ML estimates for possibly hypothetical materials (not calculations)

We ran ML-r2SCAN meta-GGA on orthorhombic B$_4$CrHf in Cmmm and found that its plasma frequency is 2.8 eV.

When tetragonal Mo$_2$TaTi$_2$ in I4/mmm is calculated with ML-r²SCAN+rVV10, the plasma frequency is 5.2 eV.